Formula	Space group	System	Functional	Remark	Result
ZrTiO2	R-3m	-	ML-GGA-PBEsol	-	resistivity at 300 K 29 μΩ cm
Cu2MgSe3SnTe	Cm, no. 8	vacancy on the copper sublattice (VCu)	ML-r2SCAN+rVV10 with HSE06 band edges	further charges may be stable	transition level above valence band (0/-1) 0.0 eV
Rb2S3Si	Cmc21, no. 36	-	ML-r²SCAN	-	electronic permittivity by r2SCAN 3.4
Ti6C5Sb	P-3m1	(11-20) surface	ML-r²SCAN	-	surface energy 1.9 J/m²